Estimates, from a fitted model

For each compound: ML-estimated mean atomic volume [Å³/atom]; ML-estimated elastic modulus [GPa]
K2AlGe3HO9 14.38, 71
Na2BaSb4O12 12.86, 170
K2Li2SiO4 13.02, 74
PrGaSi 21.4, 140
Ca3TeO5Br2 17.76, 69
Pr11Rh4In9 26.1, 75
AuCuPSe3 22.2, 47
CdY2CoO5 12.95, 140
PrErO 21.6, 100
Na3HSe2O8 13.48, 43
B2C6Cl4H11Ta 12.74, 15
CrH4O2F3 9.23, 55
Fe5BrO7 12.65, 110
Pr10Si8O3 22.0, 130
TaN0.15C0.85 10.99, 490
K3AgS2 (Ibam) 31.2, 24
K2NaBAs2 29.2, 22
hexagonal AuPt5 (No. 191) 15.33, 170
Ni3H10C2Se4N2O12 10.82, 46
Sn2BPO8 12.19, 120
Cs2ReCl2O2 27.4, 23
PrCdSe2ClS6 25.0, 36
orthorhombic NaCa2Ni3S6 (No. 69) 18.53, 76
AgCr3Se2O12 12.65, 90